Surrogate-model predictions

Task: estimate the ML-predicted r²SCAN+rVV10 result for a film of TiB(101) on TiAl3(101).
Answer: interface separation energy 4 J/m²

Task: estimate the ML-predicted r²SCAN+rVV10 result for a film of Nb21S8(100) on NiS(11-20).
Answer: interface separation energy 2.6 J/m²

Task: estimate the ML-predicted r²SCAN+rVV10 result for a film of LaCu2(10-11) on LaSeF(10-12) (remark: this method failed a lab check: work of separation).
Answer: interface separation energy 1.5 J/m²

Q: What does ML-predicted r²SCAN+rVV10 give for a film of WTe2(001) on MgCl2(0001) (remark: this method failed a lab check: work of separation)?
A: The interface separation energy is 0.2 J/m².